{"compound": "rhombohedral Mg2 Ni3 Ti2", "space_group": "No. 160", "method": "ML-DFT-r2SCAN", "transverse sound speed [km/s]": 3.2}
{"compound": "TiPtAl", "space_group": "P63/mmc", "method": "ML-DFT-r2SCAN", "transverse sound speed [km/s]": 2.4}
{"compound": "hexagonal Ba1 Sn6 Sr2", "space_group": "No. 191", "method": "ML-DFT-r2SCAN", "transverse sound speed [km/s]": 1.2}
{"compound": "LaCuSnS3", "space_group": "P21/m", "method": "ML-r2SCAN+rVV10", "transverse sound speed [km/s]": 2.1}
{"compound": "monoclinic Ba2 F6 O1 Zr1", "space_group": "No. 5", "method": "ML-DFT-r2SCAN", "transverse sound speed [km/s]": 2.3}
{"compound": "tetragonal Al1 Fe3 Ru2", "space_group": "No. 123", "method": "ML-DFT-r2SCAN", "transverse sound speed [km/s]": 3.4}
{"compound": "SiSnS4", "space_group": "Pm", "method": "ML-r2SCAN+U", "transverse sound speed [km/s]": 2.2}
{"compound": "tetragonal Ba10 Ca9 La6 Sr15", "space_group": "No. 123", "method": "ML-DFT-r2SCAN", "transverse sound speed [km/s]": 1.5}
{"compound": "trigonal As2 Eu1 O6", "space_group": "No. 162", "method": "ML-DFT-r2SCAN", "transverse sound speed [km/s]": 3.2}
{"compound": "triclinic Ag7 Zn4", "space_group": "No. 1", "method": "ML-DFT-r2SCAN", "transverse sound speed [km/s]": 1.7}
{"compound": "tetragonal Ag2 In1 Mg3", "space_group": "No. 123", "method": "ML-DFT-r2SCAN", "transverse sound speed [km/s]": 1.9}
{"compound": "Ti3Cr2Ni4Pd2Pt19", "space_group": "Cm", "method": "ML-DFT-r2SCAN", "transverse sound speed [km/s]": 2.4}
{"compound": "RaSiO3", "space_group": "Cmcm", "method": "ML-DFT-r2SCAN", "transverse sound speed [km/s]": 2.3}
{"compound": "tetragonal Pd1 Pt1 Sc5", "space_group": "No. 115", "method": "ML-DFT-r2SCAN", "transverse sound speed [km/s]": 2.2}
{"compound": "Pt2HfIn", "space_group": "Fm-3m", "method": "ML-DFT-r2SCAN", "transverse sound speed [km/s]": 1.3}
{"compound": "cubic In2 Li1 Ru1", "space_group": "No. 225", "method": "ML-DFT-r2SCAN", "transverse sound speed [km/s]": 2.3}
{"compound": "orthorhombic Mn3 Ni2 O19 P5", "space_group": "No. 64", "method": "ML-r2SCAN+U", "transverse sound speed [km/s]": 3.7}
{"compound": "Y2Na2Si2N", "space_group": "P321", "method": "ML-DFT-r2SCAN", "transverse sound speed [km/s]": 3.3}
{"compound": "tetragonal Nb2 O6 Pt1", "space_group": "No. 136", "method": "ML-DFT-r2SCAN", "transverse sound speed [km/s]": 3.0}
{"compound": "monoclinic Hf1 Mn2 O12 P1 V3", "space_group": "No. 9", "method": "ML-r2SCAN+U", "transverse sound speed [km/s]": 3.5}
{"compound": "tetragonal Ca5 Ga1 O2 Sb1", "space_group": "No. 123", "method": "ML-r2SCAN+rVV10", "transverse sound speed [km/s]": 3.4}
{"compound": "tetragonal Cu5 Ga1 Zn4", "space_group": "No. 123", "method": "ML-DFT-r2SCAN", "transverse sound speed [km/s]": 2.1}
{"compound": "orthorhombic Cs5 O5 Sb1", "space_group": "No. 33", "method": "ML-DFT-r2SCAN", "transverse sound speed [km/s]": 1.4}
{"compound": "orthorhombic As1 Cu1 P1 Pd1 Se1", "space_group": "No. 47", "method": "ML-DFT-r2SCAN", "transverse sound speed [km/s]": 2.2}